Machine-learning estimates (not first-principles results).

Ca2Sc6W3O24 (P312) was studied in ML-r²SCAN+U, where its bulk modulus K equals 126 GPa.

Within ML-r2SCAN meta-GGA, Sr2Ag3Zn4In (P-4m2, no. 115) is found to have a bulk modulus K of 56 GPa.